{"formula": "FeNb2PdC", "sg": "P4/mmm", "xc": "ML-r²SCAN", "Poisson ratio": 0.297}
{"formula": "Zr2TiSeC", "sg": "P4/mmm", "xc": "ML-r²SCAN", "Poisson ratio": 0.252}
{"formula": "HoZn5Ag3Pd3", "sg": "P4/mmm", "xc": "ML-r²SCAN", "Poisson ratio": 0.387}
{"formula": "samarium pyrogermanate pyrochlore", "xc": "ML-r²SCAN", "Poisson ratio": 0.272}
{"formula": "CaVPPd13", "sg": "I4/mmm", "xc": "ML-r²SCAN", "Poisson ratio": 0.369}
{"formula": "W2PS10", "sg": "P21212", "xc": "ML-r²SCAN+rVV10", "Poisson ratio": 0.243}
{"formula": "CsTh2As3", "sg": "P63/mmc", "xc": "ML-r²SCAN", "Poisson ratio": 0.267}
{"formula": "MgCu2SbO6", "sg": "R3", "xc": "ML-r²SCAN+U", "Poisson ratio": 0.307}
{"formula": "Sr7Sb3La24", "sg": "P1", "xc": "ML-r²SCAN+U", "Poisson ratio": 0.249}
{"formula": "S4Sr3Sb4", "sg": "Immm", "xc": "ML-r²SCAN+rVV10", "Poisson ratio": 0.298}
{"formula": "ZnGa4As4S", "sg": "R3m", "xc": "ML-r²SCAN", "Poisson ratio": 0.241}
{"formula": "ScNi5", "sg": "P6/mmm", "xc": "ML-r²SCAN", "Poisson ratio": 0.293}
{"formula": "ZrMoC2", "sg": "R3m", "xc": "ML-r²SCAN", "Poisson ratio": 0.220}
{"formula": "ordered Al0.5In0.5FeBiBO6", "sg": "P-1", "xc": "ML-r²SCAN+U", "Poisson ratio": 0.281}
{"formula": "Sr2Pd3AgGe4", "sg": "Fddd", "xc": "ML-r²SCAN", "Poisson ratio": 0.339}
{"formula": "FeTa(P2O7)2", "sg": "P1", "xc": "ML-r²SCAN+U", "Poisson ratio": 0.232}